Machine-learning estimates, not calculations

| crystal | space group | case | method | result |
|---|---|---|---|---|
| β-Si3N4 | - | C–C complex (C_Si–C_N) | surrogate HSE06 | complex binding energy for (C_N–C_Si)[1-] from C_N[1-] + C_Si[0] (positive if bound) 1.34 eV |
| α-quartz SiO2 | P3221, trigonal | N–Be complex (N_O–Be_Si) | ML-estimated HSE06 | complex binding energy for (Be_Si–N_O)[2+] from Be_Si[1+] + N_O[1+] (positive if bound) 4.27 eV |